Rough figures, taken from calculations and perturbed at random.

The approximate DFT (r2SCAN) number for the activation energy for diffusion of the Pt–vacancy pair moving on the Al sublattice in Al is about 2.01 eV.
As for the Si–vacancy pair moving on the Au sublattice in Au, the activation energy for diffusion with approximate DFT (r2SCAN) comes out at about 0.2 eV.
Based on approximate DFT (r2SCAN), the activation energy for diffusion for the Mo–vacancy pair moving on the Pt sublattice in Pt is estimated at about 3.26 eV.
We report the approximate DFT (r2SCAN) activation energy for diffusion for the Ti–vacancy pair moving on the Cu sublattice in Cu as about 1.88 eV.
The table lists the approximate DFT (r2SCAN) activation energy for diffusion for Ag migration by the vacancy mechanism in Pt (Fm-3m, fcc, on Pt's site, paired with a vacancy of Pt) as about 2.2 eV.
We consider the Pd–vacancy pair moving on the W sublattice in W, for which the approximate DFT (r2SCAN) activation energy for diffusion is about 5.16 eV.
The table lists the approximate DFT (r2SCAN) activation energy for diffusion for the Ru–vacancy pair moving on the Ta sublattice in Ta (Im-3m, cubic, bcc) as about 4.8 eV.
Our approximate DFT (r2SCAN) estimate of the activation energy for diffusion for the Mg–vacancy pair moving on the Au sublattice in Au is 0.80 eV.
For reference, the approximate DFT (r2SCAN) activation energy for diffusion for the Mo–vacancy pair moving on the Ru sublattice in Ru is 5.56 eV.
